At the ML-r2SCAN level, Cu2Li2O6Te [Cmm2] shows a static relative permittivity of 11.7.
At the ML-r2SCAN level, BaMn2O8W [P21/c] shows a ΔEf of -2.36 eV per atom.
According to ML-r2SCAN, F6GaLiSr [P-31c] has a static relative permittivity of 6.7.
At the ML-r2SCAN+U level, O3VY [C2/c] shows a hole effective mass mp* of 9.1 m0.
According to an ML model of a dielectric-dependent hybrid + SOC, the CaZrO3/CaHfO3 heterojunction on SrTiO3(001) (remark: this method failed a lab check) has a CBM of the second layer relative to the first layer of 0.56 eV.
According to ML-r2SCAN+rVV10 with HSE06 band edges, TiO2 (112) (I41/amd)/SrAgP (10-10) has a VBM of the film relative to the substrate of -3.68 eV.
At the ML-r2SCAN+rVV10 with HSE06 band edges level, SiC (110) (F-43m)/MgSiAs2 (100) shows a VBM of the film relative to the substrate of -0.94 eV.
At the ML-r2SCAN level, C3SeY4 [I4/mmm] shows an electrical resistivity at 300 K of 51 uOhm cm.
According to an ML model of the study of adsorption in HSE06 (starting from r2SCAN+rVV10's structures), the (0 0 1) C2Ga2Si3Ta4 surface [P1] has a HSE06-calculated hydrogen adsorption energy ΔE_H of -0.38 eV.
At the ML-r2SCAN+rVV10 with HSE06 band edges level, the Pd (111)/GaN (11−20) interface shows an electron Schottky barrier of 1.61 eV.
At the ML-r2SCAN level, Rh in the Cu matrix (T = 700 K) shows a GB segregation free energy of -0.13 eV.
According to ML-r2SCAN+rVV10, Pnna GeAsSe(001) on Fd-3m ZnAl2S4(100) (remark: this method failed a lab check) has an ideal work of separation (W_sep) of 0.25 J/m2.
At the ML-r2SCAN level, B12ClH12K3 [R-3m] shows an electron effective mass m* of 0.47 m0.
At the ML-r2SCAN+rVV10 level, CsRbSeTe [P3m1] shows a hole effective mass mp* of 2.14 m0.
At the ML-r2SCAN level, C6Mo6NiZnZr2 [I4/mmm] shows a ΔEf of -0.29 eV per atom.
At the ML-r2SCAN+rVV10 level, Ag2BrI [P-62c] shows a hole effective mass mp* of 1.18 m0.
According to ML-r2SCAN, ZnSe2 (zinc diselenide) [P6422] (remark: without LO-TO splitting) has a highest-frequency Γ mode without LO–TO splitting of 252 cm⁻¹.
At the ML-r2SCAN+rVV10 level, melt-quenched amorphous SiO2–La2O3 (92.5 mol% SiO2, 7.5 mol% La2O3) (remark: a learned potential made the glass) shows a tensile modulus of 64 GPa.
According to ML-r2SCAN, BaPd2SnP [P4/nmm] has an incompressibility of 86 GPa.
According to ML-HSE06, the (11-20) As4B4HgS surface [R3m] (from the bulk band edges) has a valence band maximum below the vacuum level of 5.28 eV.
According to ML-r2SCAN, Al2Hf6Ta6W3Zn [R-3m] has an estimated energy gap of 0.00 eV.
At the ML-r2SCAN level, the (1 1 1) Al2BiInS6 surface [C2/c] shows a valence band maximum below the vacuum level of 6.26 eV.
According to ML-GW (G0W0 from HSE06), Bi2Mg8O11 [C2] has an estimated energy gap of 3.17 eV.
At the ML-r2SCAN+U level, the (1 1 0) B2Ba2O6V surface [C2/m] (from the bulk band edges) shows a valence band maximum below the vacuum level of 2.59 eV.
At the ML-GW (G0W0 from r2SCAN) level, Li5S4Sb [Cmc21] shows an estimated energy gap of 3.72 eV.
At the ML-r2SCAN level, the (11-23) surface of MgTi4Mn2 [R-3m] shows a surface energy of 1.71 J/m2.
According to ML-r2SCAN, the (1 2 1) Ca2InLaTe4 surface [Cmmm] has a surface energy of 0.33 J/m2.
According to ML-r2SCAN+rVV10 with HSE06 band edges, Hf (10-11) on top of ZrGeO4 (001) (remark: this method failed a lab check) has an electron Schottky barrier of 0.98 eV.
According to ML-r2SCAN+rVV10, monolayer HfSe2 on Al(111) has an unrelaxed separation energy per unit area of 0.49 J/m2.
At the ML-r2SCAN level, the crystalline Hf/amorphous HfSiO4 interface, interfacial oxygen 4.5 nm⁻² (remark: a learned potential made the glass; this method failed a lab check) shows a WF_eff of 3.86 eV.
According to ML-r2SCAN with HSE06's shift, amorphous La70Lu19Hf11 oxide (remark: a learned potential made the glass; this method failed a lab check) has an estimated Tauc gap of 5.02 eV.
At the ML model of a dielectric-dependent hybrid + SOC level, PbZr0.25Sn0.75O3/SrZr0.25Sn0.75O3 on K0.5Ag0.5TaO3(001) (remark: this method failed a lab check) shows a VBM of the first layer relative to the second layer of 1.21 eV.